Surrogate-model predictions

tetragonal SrTiO3, nearest-neighbor pair of the Sr vacancy and a Ga atom occupying a Sr site by surrogate HSE06 → complex binding energy for total charge +1 0.24 eV
rock-salt MgO, complex of a N_O substitution and a Li_i interstitial by ML-estimated HSE06 → binding energy (attraction positive) for N_O(0) + Li_i(+1) → N_O–Li_i(+1) 0.14 eV
quartz (SiO2) [P3221], Hf_Si substitution beside B substituting for Si by ML-predicted HSE06 → pair binding energy for a Fermi level at the valence band's top 0.59 eV
monoclinic ZrO2, interstitial C next to interstitial O by ML-estimated HSE06 → neutral complex dissociation energy 2.63 eV
wurtzite ZnO [P63mc], Cu replacing a Zn atom paired with an extra, interstitial Cl atom by estimated HSE06 → Fermi-level-dependent binding energy at the conduction band's bottom 1.1 eV
HfZrO4 [Pc], Sr_Hf-V_Hf pair, an ordered alloy by ML-predicted HSE06 → binding energy of the neutral pair 1.74 eV
3C-SiC, O atom occupying a Si site next to a Sr_Si substitution by ML-HSE06 → equilibrium binding energy at the conduction band's bottom 1.73 eV
m-HfO2, Al on Hf's site next to interstitial Na by surrogate HSE06 → binding energy (positive if they attract) (Fermi level at the host's own trapped hole's level) 0.47 eV
wurtzite GaN [P63mc], complex of arsenic on the nitrogen site and an extra, interstitial copper atom by estimated HSE06 → defect-pair binding energy for As_N(0) + Cu_i(+1) → As_N–Cu_i(+1) 0.33 eV
rutile SnO2 [P42/mnm], substitutional Br on the O site paired with a single Sn interstitial at nearest-neighbour distance by ML-HSE06 → binding energy (positive if they attract) (Br_O(+1) + Sn_i(+2) + e⁻ → Br_O–Sn_i(+2)) -0.52 eV
zinc-blende BN, Sc_B-Sc_B pair by ML-estimated HSE06 → binding energy (positive if they attract) (Fermi level at mid-gap) -0.11 eV
β-Si3N4, P on Si's site next to interstitial C by ML-predicted HSE06 → energy released by the reaction P_Si(-1) + C_i(-2) → P_Si–C_i(-3) 1.03 eV